ML-HSE06 with spin–orbit coupling gives an In0.5625Al0.25Ga0.1875As/Ga0.9375Al0.0625As heterostructure on CdSe(001) (remark: this method failed a lab check) an electron barrier from the first layer into the second of -0.01 eV. ML-HSE06 with spin–orbit coupling predicts that a Ga0.75In0.25Sb/Al0.6875Ga0.3125As0.5625Sb0.4375 heterostructure on InP(001) (remark: this method failed a lab check) has an electron barrier from the first layer into the second of 0.24 eV. ML-HSE06 with spin–orbit coupling gives an In0.5625Al0.4375As0.1875P0.8125/ZnTe0.5625Se0.4375 heterostructure on GaP(001) (remark: this method failed a lab check) an electron barrier from the first layer into the second of 0.26 eV. ML-HSE06 with spin–orbit coupling predicts that a Ga0.0625Al0.9375Sb/aluminum arsenide heterostructure on AlAs0.375Sb0.625(001) (remark: this method failed a lab check) has an electron barrier from the first layer into the second of -0.42 eV. ML-HSE06 with spin–orbit coupling gives GaAs0.375Sb0.625/GaSb on GaAs(001) (remark: this method failed a lab check) an electron barrier from the first layer into the second of 0.00 eV. ML-HSE06 with spin–orbit coupling predicts that Cd0.125Zn0.875O/In0.1875Al0.8125N on GaN(0001) (remark: this method failed a lab check) has an electron barrier from the first layer into the second of 1.02 eV. ML-HSE06 with spin–orbit coupling gives a GaSb0.75As0.25/aluminum phosphide heterostructure on InP(110) (remark: this method failed a lab check) an electron barrier from the first layer into the second of -0.34 eV. ML-HSE06 with spin–orbit coupling gives a Ga0.4375In0.5625P/AlP0.6875As0.3125 heterostructure on GaAs(001) (remark: this method failed a lab check) an electron barrier from the first layer into the second of -0.29 eV.